Calculated results with some random noise added

Formula  Space group  Case  Functional  Remark  Result
hafnon, HfSiO4  -  Au interstitial in charge state -1  approximate r2SCAN  -  rate-limiting migration barrier (along [0 0 1]) 0.6 eV
monoclinic HfO2  P21/c  nearest-neighbor pair of a vacant Hf site and F on the O site  approximate HSE06  the host may rearrange around F_O–v_Hf(-1)  ε(-1/-3) above the valence band maximum 1.64 eV
monoclinic ZrO2  -  Mg-on-Zr substitution immediately neighbouring Cl at a site normally held by O  approximate HSE06  -  binding energy (attraction positive) for Cl_O(0) + Mg_Zr(-2) → Cl_O–Mg_Zr(-2) 1.04 eV
SiO2  P3221  interstitial zinc diffusion, α-quartz, charge +2  approximate r2SCAN  -  activation energy for migration (along [0 0 1]) 0.19 eV